According to ML-r2SCAN+rVV10, the (1-10) surface of C8H11VO7 in P-1 (from the bulk band edges) has an ionisation energy of 5.77 eV.

According to ML-HSE06, the (110) surface of KLiF2 in C2/c (from the bulk band edges) has an ionisation energy of 8.32 eV.

At the ML-HSE06 level, the (010) PdRb2Sb2 surface in Cmcm (from the bulk band edges) shows an ionisation energy of 2.73 eV.

At the ML-HSE06 level, the (101) V3BaO8 surface in C2/m (from the bulk band edges) shows an ionisation energy of 7.57 eV.

According to ML-HSE06, the (010) GeF2 surface in P-1 (from the bulk band edges) has an ionisation energy of 6.96 eV.

According to ML-r2SCAN+U, the (201) surface of ZrFe6Po2O15 in P-4m2 (from the bulk band edges) has an ionisation energy of 6.21 eV.

At the ML-r²SCAN level, the (21-1) Hg2Sr4As2Se3S6 surface in Pm (from the bulk band edges) shows an ionisation energy of 5.24 eV.

According to ML-HSE06, the (001) SrRa2TeO6 surface in P21 (from the bulk band edges) has an ionisation energy of 4.97 eV.

According to ML-r2SCAN+U, the (110) CdBaSiO4 surface in Ama2 (from the bulk band edges) has an ionisation energy of 6.39 eV.

According to ML-r²SCAN, the (100) W2SrO7 surface in P21/c (from the bulk band edges) has an ionisation energy of 7.77 eV.

According to ML-HSE06, the (010) surface of La2Ti2SiO9 in P21/c (from the bulk band edges) has an ionisation energy of 7.76 eV.

At the ML-HSE06 level, the (100) CaTeO3 surface in P21/c (from the bulk band edges) shows an ionisation energy of 6.23 eV.